Machine-learning estimates (not simulated directly).

compound & space group & system & functional & remark & result \\
\hline
triclinic TiV2CuO7 (titanium vanadium copper oxide) & No. 2 & - & ML-r2SCAN+U & - & bulk modulus K 138 GPa \\
tetragonal Ca-La-Mg compound CaLaMg & No. 129 & - & ML-r2SCAN & - & bare plasma frequency ωpl 2.57 eV \\
SiO2(101) [P4_12_12]/LiInTe2(100) [I4/mcm] interface & - & - & ML-r2SCAN+rVV10 with HSE06 band edges & - & valence band step from the substrate to the film -3.81 eV \\
Ta3Ba deposited on amorphous HfSiO4 & - & - & ML-r2SCAN & a learned potential made the glass; this method failed a lab check & effective metal work function 3.63 eV \\
orthorhombic CaGa3GeN5 & No. 20 & (0 1 1) face & ML-r2SCAN & - & E_surf 1.68 J/m^2 \\
orthorhombic Sr2VN3 (strontium vanadium nitride) & No. 36 & point defect N_i & ML-r2SCAN with HSE06 band edges & further charges may be stable & trap level Et − Ev (0/-1) 1.78 eV \\
tetragonal AlPSe4 & No. 112 & (0 0 1) face & ML-r2SCAN+rVV10 & - & valence band maximum below the vacuum level 5.93 eV \\
amorphous 43.9B2O3·48.9GeO2·7.2SiO2 & - & - & ML-r2SCAN+rVV10 & a learned potential made the glass & energy of formation from the elements -2.25 eV per atom \\
Cr3Cu on amorphous HfO2 & - & - & ML-r2SCAN & a learned potential made the glass & rigid work of separation 2.20 J/m^2 \\
Sn(100) on Mo2C(110) (ζ-Fe2N structure) & - & - & ML-r2SCAN+rVV10 & this method failed a lab check & interfacial work of separation 2.80 J/m^2 \\
TbPt3Al7 & R-3c & - & ML-r2SCAN & - & formation enthalpy -0.99 eV per atom \\
orthorhombic Sc3V3B4 (scandium vanadium boride) & No. 38 & - & ML-r2SCAN & - & formation enthalpy -0.50 eV per atom \\